Estimated by a model fitted to DFT

## zinc-blende GaAs [F-43m], Hf_Ga-N_As complex
ML-HSE06 results
binding energy (positive if they attract) (Hf_Ga(+1) + N_As(0) → Hf_Ga–N_As(+1)): 0.26 eV

## wurtzite ZnO, vacancy of O next to interstitial N
estimated HSE06 results
remark: shallow levels aren't counted
+1/-1 thermodynamic level (from VBM): 2.36 eV

## rutile GeO2 [P42/mnm], Zn on Ge's site next to interstitial F
ML-estimated HSE06 results
binding energy (positive if they attract) (Fermi level at the conduction band's bottom): -0.52 eV

## CaF2 [Fm-3m], Ta in interstitial configuration, q = +3, fluorite-type
surrogate r2SCAN results
long-range migration barrier: 2.38 eV

## ZrO2, Na in interstitial configuration in charge state +1, monoclinic
estimated r2SCAN results
migration enthalpy: 2.34 eV

## baddeleyite-type HfO2, Hf_i interstitial beside Lu substituting for Hf
ML-estimated HSE06 results
remark: shallow levels aren't counted
energy of the -1/-2 transition above the valence band top: 5.51 eV

## SiC, +2 state of Bi substituting C and migrating via a C vacancy, 4H
ML-r2SCAN results
migration barrier: 5.83 eV

## BN [F-43m], Y substituting B and migrating via a B vacancy carrying total charge -3, zinc-blende
estimated r2SCAN results
migration barrier: 3.65 eV